A fitted model's guesses for materials that may not exist (not simulated directly):

formula; theory; remark; work of separation [J/m²]
2L-La2SiBr2; ML-r2SCAN+rVV10; this method failed a lab check; 0.203